Within ML-DFT-r2SCAN, orthorhombic Sc2AgAs [Cmcm] is found to have a formation energy per atom of -0.9 eV per atom.

SbAsBi2 [Cm] was studied in ML-r2SCAN+rVV10, where its bulk elastic modulus equals 37 GPa.

A (0001)-oriented surface of trigonal Y3TiCu3NiGe3 [P3m1] was studied in ML-RPBE, where its adsorption energy of atomic nitrogen at the GGA-RPBE level equals -1.5 eV.

Within ML-DFT-r2SCAN, tetragonal Ta2Al4Si2Sn2Au5 [I-4] is found to have a bulk elastic modulus of 119 GPa.

Within ML-DFT-r2SCAN, amorphous Sn68Zn21Ge11 oxide (remark: a learned potential made the glass) is found to have a dielectric constant κ (static) of 14.

Within ML-DFT-r2SCAN, Zr2MnPt [P4/mmm] is found to have a predicted band gap of 0.0 eV.

Within ML-DFT-r2SCAN, a (021)-oriented surface of orthorhombic LiPdB4 [Pbam] is found to have an electron work function of 4.6 eV.

Ga vacancy migration in orthorhombic CaScGaBi4O10 [Pnma] (ion charge: 2, path: the easiest) was studied in ML-r2SCAN on a learned potential's paths, where its migration energy barrier equals 2.1 eV.

bilayer CdCl2 was studied in ML-r2SCAN+rVV10 (remark: this method failed a lab check), where its ideal work of separation equals 0.18 J m⁻².

triclinic SnGeTe2S2 [P-1] was studied in ML-DFT-r2SCAN, where its optical dielectric constant calculated with r2SCAN equals 7.9.

Within ML-r2SCAN+rVV10, monoclinic CsAlP2Se3S4 [C2] is found to have a hole effective mass of 2.2 mₑ.

Within ML-DFT-r2SCAN, orthorhombic Ba2AsN3 [Cmce] is found to have an electron band mass of 0.6 mₑ.